Within ML-r2SCAN+rVV10, CdCa₂At₆ (R3̄, #148) is found to have a rigidity modulus of 6.7 GPa.
Within ML-r²SCAN, Ti₇Co₆Al₇ intermetallic (R3, #146) is found to have a rigidity modulus of 80 GPa.
cesium sodium palladium carbide (CsNaPdC₂) (R3c, #161) was studied in ML-PBEsol, where its rigidity modulus equals 14.1 GPa.
BeGa2C2 (P-3m1) was studied in ML-r²SCAN, where its rigidity modulus equals 95 GPa.
Within ML-r²SCAN, Zr₄Pt₂GeAs (Pm, #6) is found to have a rigidity modulus of 67 GPa.
CoRh2V3O8 (C2/m) was studied in ML-r2SCAN+U, where its rigidity modulus equals 67 GPa.
Within ML-r²SCAN, Lu₂Fe₃Al intermetallic (Pm, #6) is found to have a rigidity modulus of 55 GPa.
Within ML-r²SCAN, SrCu5As3 (P4/nmm) is found to have a rigidity modulus of 34.6 GPa.